Rough figures, taken from calculations and perturbed at random

[approximate HSE06] monoclinic ZrO2 [P21/c], C on O's site next to Hf on Zr's site: +1/-2 charge-state transition energy above the VBM = 3.08 eV
[approximate HSE06] SiGe, ordered as zinc blende (the real alloy is random), As at a site normally held by Si adjacent to the Si monovacancy (remark: As_Si–v_Si(0) can rearrange into a lower defect): energy lowering upon pairing, As_Si(+1) + v_Si(-1) → As_Si–v_Si(0) = 0.62 eV
[approximate HSE06] wurtzite BeO [P63mc], nearest-neighbor pair of F at an O site and B on the Be site (remark: B_Be–F_O(-4) can rearrange into a lower defect; B_Be–F_O(-4) may not be converged; B_Be–F_O can rearrange into a lower defect): fixed-charge binding energy for B_Be(-3) + F_O(-1) → B_Be–F_O(-4) = 2.01 eV
[approximate HSE06] MgO [Fm-3m], B_Mg-Na_Mg pair: complex binding energy for total charge +1 = 0.72 eV
[approximate HSE06] bixbyite In2O3, nearest-neighbor pair of zinc replacing an indium atom and substitutional molybdenum on the indium sublattice: binding energy for Mo_In(+2) + Zn_In(-1) → Mo_In–Zn_In(+1) = 1.1 eV
[approximate HSE06] 3C-SiC [F-43m], B on C's site: thermodynamic 0/-1 level above the valence band = 0.26 eV
[approximate HSE06] zinc-blende GaP, oxygen in place of one phosphorus atom beside magnesium substituting for gallium: binding energy, neutral complex from neutral partners = 3.04 eV
[approximate HSE06] HfSiO4 [I41/amd], P_Si-Y_Hf complex: neutral-state association energy = 7.38 eV
[approximate HSE06] β-Ga2O3 [C2/m], S substituting for O next to substitutional Zn on the Ga site (remark: S_O(+4) may not be converged; the host may rearrange around S_O(+4)): binding energy (positive if they attract) (S_O(+4) + Zn_Ga(-1) → S_O–Zn_Ga(+3)) = 2.5 eV
[approximate HSE06] cubic Y2O3, nearest-neighbor pair of a H_i interstitial and a N atom occupying an O site: ε(0/-2) above the valence band maximum = 4.45 eV
[approximate HSE06] monoclinic HfO2, N on O's site next to Ta on Hf's site (remark: N_O–Ta_Hf(+6) has rearranged away from the named sites; N_O–Ta_Hf(+6) may not be converged; N_O(+5) may not be converged): association energy for N_O(+5) + Ta_Hf(+1) → N_O–Ta_Hf(+6) = -1.28 eV
[approximate HSE06] 2H-MoS2, O on S's site next to P on S's site: E_B (neutral) = 0.16 eV